Rough figures, taken from calculations and perturbed at random

zircon-type ZrSiO4, complex of an oxygen vacancy and a fluorine dopant on an oxygen site; approximate hybrid DFT (HSE06); trap level Et − Ev (1+/1-) 5.73 eV
AlN, complex of a titanium dopant on an aluminum site and a sulfur dopant on a nitrogen site; approximate hybrid DFT (HSE06); Eb (S_{N}• + Ti_{Al}′ → (S_{N}–Ti_{Al})×, positive if bound) 1.75 eV
baddeleyite-type HfO2, complex of an yttrium dopant on a hafnium site and a sulfur dopant on an oxygen site; approximate hybrid DFT (HSE06) (remark: a level of S_O–Y_Hf may be missing); Eb (S_{O}× + Y_{Hf}′ → (S_{O}–Y_{Hf})′, positive if bound) 0.35 eV
SiO2 (P3221), Fe migration by the interstitial mechanism, α-quartz, charge +2, unpaired electrons: 4; approximate DFT (r2SCAN); migration energy (Em) parallel to [0 0 1] 0.64 eV